Estimated by a model fitted to DFT

{"formula": "β-Ta₂N(101̄0)/tetragonal Hf₃Si₂(110)", "xc": "ML-estimated r2SCAN+rVV10", "work of separation [J/m²]": 4.2}
{"formula": "Th3P4-type Th₃Sb₄(110)/trigonal silica(101̄1)", "xc": "ML-estimated r2SCAN+rVV10", "work of separation [J/m²]": 2.31}